Formula  Space group  Functional  Remark  Estimated energy gap [eV]
tetragonal LaYSc<sub>2</sub>O<sub>6</sub>  P4<sub>2</sub>mc  ML-HSE06  -  5.68
monoclinic NaS<sub>4</sub>O<sub>8</sub>  C2/m  ML-HSE06  -  2.10
triclinic Tl<sub>3</sub>InHg<sub>2</sub>Br<sub>16</sub>  P-1  ML-HSE06  -  2.03
monoclinic Hg<sub>3</sub>In<sub>4</sub>Te<sub>9</sub>  C2  ML-HSE06  -  1.12
tetragonal LiAl<sub>7</sub>  P4/mmm  ML-HSE06  -  0.00
hexagonal Ca<sub>6</sub>Ga<sub>6</sub>SiO<sub>17</sub>  P6<sub>3</sub>  ML-HSE06  -  5.04
orthorhombic CuNOBr<sub>4</sub>  Imm2  ML-HSE06  -  1.51
monoclinic Sr<sub>24</sub>Cr<sub>7</sub>TeO<sub>48</sub>  Cm  ML-HSE06  -  1.95
cubic TiGeBiO<sub>3</sub>  Fm-3m  ML-HSE06  -  0.00
tetragonal Sr<sub>8</sub>Sn<sub>8</sub>O<sub>23</sub>  I4mm  ML-HSE06  -  0.27
monoclinic Ba<sub>3</sub>Ge<sub>2</sub>As<sub>4</sub>  C2/c  ML-HSE06  -  1.12
CsKH12N4Cl2  C2/c  ML-HSE06  -  5.90
cubic CsAl(AsO<sub>4</sub>)F  P2<sub>1</sub>3  ML-HSEsol  -  6.27
monoclinic Ag<sub>3</sub>(AsF<sub>6</sub>)Cl<sub>2</sub>  C2/m  ML-HSE06  -  3.28
trigonal CaPdNpO<sub>6</sub>  P-31c  ML-HSEsol  -  3.12
monoclinic ordered Mg<sub>0.25</sub>Zn<sub>0.75</sub>S  Pm  ML-HSE06  -  3.61
K2TbCl5  Pnma  ML-HSE06  4f levels left out  6.25
triclinic EuMo(PO<sub>4</sub>)<sub>2</sub>  P-1  ML-HSE06  -  0.38
Ag2As3Se8  C2/m  ML-HSE06  -  0.00
cubic NiSnSe  P2<sub>1</sub>3  ML-HSE06  -  0.07
monoclinic Cs<sub>2</sub>ZrGe<sub>2</sub>O<sub>7</sub>  C2/c  ML-DD-r2SCANH with spin-orbit coupling  -  7.42
triclinic K<sub>6</sub>TmSc<sub>3</sub>Cr<sub>6</sub>O<sub>27</sub>  P-1  ML-GW (G0W0 from r2SCAN)  4f levels left out  5.02
orthorhombic RbKS  Pnma  ML-HSE06  -  3.47
K2MgMo2O8·2H2O  P-1  ML-HSE06  -  5.91